Estimates from a network trained on simulations for known or invented materials:

ML-HSE06 with spin–orbit coupling predicts that the Si1−xSnx (x = 0.09375)/Al0.1875Ga0.8125As0.625P0.375 heterojunction on a (001) GaAs substrate (remark: this method failed a lab check) has a ΔE_c (second layer relative to the first layer) of 0.64 eV.
ML-r2SCAN+rVV10 with HSE06 band edges predicts that P4/mbm Mo3B2(110) on P63/mmc K3Sb(0001) (remark: this method failed a lab check) has a Schottky barrier Φ_n of -0.27 eV.
ML-DFT (r2SCAN) predicts that tetragonal KZnAsO4 (space group I-4) has a valence-band hole effective mass of 7.1 m₀.
ML-DFT (r2SCAN) gives the (100) surface of NiCu2Al2 (space group C2/c) a workfunction of 4.53 eV.
ML-DFT (r2SCAN) gives YIn on Ga2AsP(001) an interface energy of -1.01 J m⁻².
an ML model of a learned potential gives amorphous Mg81Si19 oxide a volumetric mass density of 2.87 g/cm3.
ML-DFT (r2SCAN) gives a (102)-oriented surface of tetragonal La14MgBi (space group P4/mmm) a surface formation energy of 0.76 J m⁻².
ML-r2SCAN+rVV10 gives C10H7FN2O2 (space group P21) a formation energy per atom of -0.21 eV per atom.
ML-DFT (r2SCAN) predicts that Zr5Zn2Bi (space group I4/mcm) has an estimated band gap of 0.00 eV.
ML-hybrid DFT (HSE06) predicts that amorphous Te67Bi23Si10 (remark: a learned potential made the glass) has an estimated bandgap without tail states of 1.42 eV.
ML-DFT (r2SCAN) gives a (021)-oriented surface of orthorhombic V6MoGe (space group Cmmm) a surface formation energy of 2.67 J m⁻².
ML-r2SCAN+rVV10 with HSE06 band edges predicts that substitutional La on the Te site in rhombohedral Sb2TeS2 (space group R-3m) (remark: further charges may be stable) has an ε(-1/0) − E_v of 0.39 eV.
ML-r2SCAN+rVV10 predicts that tetragonal MgCdHfTe4 (space group I-4) has a valence-band hole effective mass of 0.99 m₀.
ML-r2SCAN and r2SCAN+rVV10 predicts that monoclinic Pb2GeS4 (space group P21/c) has an ε_inf of 7.22.
ML-r2SCAN+rVV10 with HSE06 band edges gives the Cu(001)/litharge-type PbO(001) interface a Schottky barrier Φ_n of 0.65 eV.
ML-r2SCAN+rVV10 gives bilayer RbCSeO3F3 (remark: this method failed a lab check) a work of adhesion (W_ad) of 0.165 J m⁻².
ML-DFT (r2SCAN) gives a dilute Si solute in Ag (silver) a solution energy E_sol (elemental solute reference) of 0.88 eV.
ML-hybrid DFT (HSE06) predicts that substitutional vanadium on the Sr site in tetragonal BaSr4Au2O8 (space group I4/mmm) (remark: further charges may be stable) has an ε(0/+1) − E_v of 1.71 eV.
ML-DFT (r2SCAN) gives trigonal Nb2NiN (space group P-3m1) a shear modulus G of 85 GPa.
ML-r2SCAN on a learned potential's paths gives La vacancy diffusion in tetragonal La2F3GaGe4 (space group P-4m2) (path: the easiest) a diffusion energy barrier of 2.51 eV.
ML-DFT (r2SCAN) predicts that a (081)-oriented surface of orthorhombic Mo5B6 (space group Cmmm) has a workfunction of 4.74 eV.
ML-hybrid DFT (HSE06) predicts that tetragonal CuScOS (space group P4/nmm) has an estimated band gap of 2.59 eV.
ML-DFT (r2SCAN) gives cubic Rb2Sc3SbPtPb2 (space group F-43m) (calculated at 300 K) an isotopically pure lattice thermal conductivity of 1.92 W/mK.
an ML model of the study of adsorption in HSE06 (starting from r2SCAN's structures) gives a (01-12)-oriented surface of rhombohedral ThZrC2 (space group R-3m) an adsorption energy E_ads of OH calculated with the HSE06 hybrid functional of -1.19 eV.